Estimates for ideal, clean interfaces

At the ML-predicted r2SCAN+rVV10 level, Ti8C5(0001)/indium monoselenide (0001) [P6_3/mmc] (remark: this method failed a lab check: work of separation) shows a separation work of 2.5 J/m2.

At the ML-predicted r2SCAN+rVV10 level, tetragonal yttrium disilicide (001)/LiZn(100) shows a separation work of 1.9 J/m2.

According to ML-predicted r2SCAN+rVV10, TmAu(111)/PtCoO2(0001) has a separation work of 5 J/m2.

According to ML-predicted r2SCAN+rVV10, praseodymium scandate (100)/boron arsenide (110) has a separation work of 1.7 J/m2.

According to ML-predicted r2SCAN+rVV10, BaAg5(11-21)/PdCu3(110) has a separation work of 2.4 J/m2.

According to ML-predicted r2SCAN+rVV10, Fm-3m Xe(100) on Fddd Sc2Te3(001) has a separation work of 0.2 J/m2.

According to ML-predicted r2SCAN+rVV10, C2/m TaTe2(20-1) on P21/c Pd7Se2(100) has a separation work of 1.2 J/m2.

According to ML-predicted r2SCAN+rVV10, sodium bifluoride (11-20)/gallium phosphate (10-10) has a separation work of 1.1 J/m2.

At the ML-predicted r2SCAN+rVV10 level, Fm-3m Au(100) on P21/m TiS3(001) (remark: this method failed a lab check: work of separation) shows a separation work of 0.7 J/m2.

At the ML-predicted r2SCAN+rVV10 level, zirconium monosilicide (001)/MgAg(100) shows a separation work of 2 J/m2.

According to ML-predicted r2SCAN+rVV10, niobium monoxide (100)/zirconium(10-10) has a separation work of 3.4 J/m2.

According to ML-predicted r2SCAN+rVV10, P63/mmc Lu(10-11) on P63/mmc Ti3AlC2(0001) has a separation work of 3.1 J/m2.